Learned estimates of DFT results for real and hypothetical materials (not first-principles results):

## Ag2CdSnTe3S in Cm, H at an interstitial site
an ML model of the study of a defect (r²SCAN+rVV10, against HSE06's band edges) results
remark: further charges may be stable
defect's formation energy in mid-gap, under the growth that favours it: 1.3 eV

## AlSb in P6_3mc, H at an interstitial site, in the growth environment that most promotes this defect
ML-r²SCAN+rVV10 with HSE06 band edges results
remark: further charges may be stable
formation energy with Fermi level in mid gap: 1.5 eV

## Cd5OS4 in I-4m2, Cu at an interstitial site, in the growth environment that most promotes this defect
ML-r²SCAN with HSE06 band edges results
remark: further charges may be stable
formation energy with Fermi level in mid gap: 0.1 eV

## NaBa2ReO6 in I4/m, Cu at an interstitial site, in the growth environment that most promotes this defect
ML-r²SCAN with HSE06 band edges results
remark: further charges may be stable
formation energy with Fermi level in mid gap: 1.0 eV

## Ca6SnO8 in Fm-3m, Hf on Sn's site, in the growth that favours it most
ML-r²SCAN with HSE06 band edges results
remark: further charges may be stable
formation energy with Fermi level in mid gap: -0.1 eV

## CaZn2As2 in P-3m1, Cu on Zn's site, in the growth that favours it most
ML-r²SCAN with HSE06 band edges results
remark: further charges may be stable
formation energy with Fermi level in mid gap: -0.4 eV

## MgFeF5 in C222_1, O at the F position, in the growth environment that most promotes this defect
ML-r²SCAN with HSE06 band edges results
remark: further charges may be stable
formation energy with Fermi level in mid gap: 2.2 eV

## Li2ZnW2O8 in P-1, Li self-interstitial, in the growth environment that most promotes this defect
ML-r²SCAN with HSE06 band edges results
remark: further charges may be stable
formation energy with Fermi level in mid gap: -0.3 eV

## Bi2CuInO6 in P-1, Sn at the Bi position
an ML model of the study of a defect (r²SCAN, against HSE06's band edges) results
remark: further charges may be stable
defect's formation energy in mid-gap, under the growth that favours it: 1.6 eV

## ordered CuCsSe0.5S1.5 in Cmc2_1, H at an interstitial site
an ML model of the study of a defect (r²SCAN, against HSE06's band edges) results
remark: further charges may be stable
defect's formation energy in mid-gap, under the growth that favours it: 1.0 eV

## ScNbO4 in C2/c, Ga on Nb's site, in the growth that favours it most
ML-r²SCAN with HSE06 band edges results
remark: further charges may be stable
formation energy with Fermi level in mid gap: 0.5 eV

## CrGe53 in F-43m, Ge self-interstitial, in the growth environment that most promotes this defect
ML-r²SCAN with HSE06 band edges results
remark: further charges may be stable
formation energy with Fermi level in mid gap: 2.8 eV

## Ge4SeS3 in P-1, In on Ge's site
an ML model of the study of a defect (r²SCAN+rVV10, against HSE06's band edges) results
remark: further charges may be stable
defect's formation energy in mid-gap, under the growth that favours it: 0.7 eV

## GeF4 in I4/mmm, Ni at the Ge position, in the growth environment that most promotes this defect
ML-r²SCAN+rVV10 with HSE06 band edges results
remark: further charges may be stable
formation energy with Fermi level in mid gap: 1.5 eV

## post-titanite CaGe2O5, Al at the Ge position, in the growth environment that most promotes this defect
ML-r²SCAN with HSE06 band edges results
remark: further charges may be stable
formation energy with Fermi level in mid gap: 0.5 eV

## CaSO4 in P-3, O self-interstitial
an ML model of the study of a defect (r²SCAN, against HSE06's band edges) results
remark: further charges may be stable
defect's formation energy in mid-gap, under the growth that favours it: 2.8 eV